Note: every value here is a machine-learned estimate of the named method's result; none was calculated or measured. Some random noise has been added.

The surrogate r2SCAN value of the interfacial dopant segregation energy for an interstitial Al atom at the Ge(111) face beneath a layer of W (remark: an idealized interface) is -2.9 eV.
The surrogate HSE06 number for the binding energy E<sub>b</sub> (neutral defects, positive if bound) of the vacancy–C complex (Va<sub>La</sub>–C<sub>i</sub>) in hexagonal La<sub>2</sub>O<sub>3</sub> (P-3m1) is about 4.6 eV.
For the ruthenium-titanium pair (Ru_{Ge}–Ti_{i}) in germanium (Ge), the binding energy for neutral defects (positive if bound) at the surrogate HSE06 level of theory is 1.9 eV.
With exchange and correlation described by surrogate HSE06, the binding energy (neutral pair from neutral constituents, > 0 is attractive) for a B_i-Mo_N pair in sinoite (disilicon dinitride oxide) is about 6.5 eV.
